# A fitted model's guesses (not simulated directly)

1. Tl(0001) on LiAlO2(100) (γ-LiAlO2 structure): ML-r²SCAN+rVV10 (remark: this method failed a lab check) work of separation W_sep 0.35 J/m^2
2. ordered Hf0.8Zr0.2P (100) surface (Immm): ML-r2SCAN E_surf 0.97 J/m^2
3. LiTl3Zr2S6 (C2/m), Zr migration by the vacancy mechanism, charge: 1, path: the easiest: ML-HSE06 on a learned potential's paths activation barrier for hopping 1.54 eV
4. ScCoO3 (Pnma): ML-r²SCAN+U elastic shear modulus 119 GPa
5. Ga3Cu4MgSr2 (P-4m2): ML-r2SCAN plasma frequency 4.94 eV
6. Re3W3InS8 (R3): ML-HSE06 estimated band gap 1.61 eV
7. FrTlS2O8 (R-3), N(S), at the chemical potential limit most favorable to the defect: ML-r²SCAN with HSE06 band edges (remark: further charges may be stable) defect formation energy E^f for a mid-gap Fermi level 4.56 eV
8. silicon yttrium hafnium boron oxide glass (Y/(Si+Y+Hf+B) = 0.24, Hf/(Si+Y+Hf+B) = 0.19, B/(Si+Y+Hf+B) = 0.13): ML-r2SCAN (remark: a learned potential made the glass) static relative permittivity εr 9.3